At the ML-DFT-r2SCAN level, Cu3 Se4 V1 [P-43m] (at 300 K) shows a median relaxation time τ of the heat carriers of 53 ps.
At the ML-DFT-r2SCAN level, Co2Pd9Pt [P4/mmm] shows a magnitude of the spin polarisation of the Fermi-level density of states of 53 %.
According to ML-DFT-r2SCAN, GdRh3B4 [P63/m] has an ω_p,max of 2.6 eV.
At the ML-r2SCAN shifted to the HSE06 gap level, Ba2 Fr2 K4 O5 [C2/m] shows an ideal solar conversion efficiency of a 0.5 micron thick PV cell without phonon-assisted absorption of 6 %.